Rough figures, taken from calculations and perturbed at random.

Approximate HSE06 hybrid DFT puts the binding energy (positive if they attract) (between neutral defects) for S on the O site next to a native O interstitial in monoclinic HfO2 (P21/c) (remark: S_O–O_i(0) has rearranged away from the named sites) at about 1.95 eV.
Approximate r2SCAN meta-GGA transition level above valence band (-1/-2) for Sc on the Hf site next to Ti on the Hf site in ferroelectric orthorhombic HfO2: about 3.48 eV.
Within approximate r2SCAN with HSE06 band edges, the electron barrier for the Cu/AlGaN2(10-10) interface (remark: this method failed its lab check) comes to 1.93 eV.
The table lists the approximate r2SCAN meta-GGA metastable transition level above valence band (-1/-2) for Ga on Hf's site next to La on Hf's site in HfZrO4 (Pc, an ordered alloy) as about 0.4 eV.
For R-3m RbLuO2(0001) on F-43m LiZnP(110), the conduction offset (film less substrate) expected from approximate r2SCAN+rVV10 with HSE06 band edges is 4.49 eV.
For B at a substitutional site next to Sn at a substitutional site in diamond (C), the approximate HSE06 hybrid DFT binding energy (positive if they attract) (between neutral defects) is about 1.55 eV.
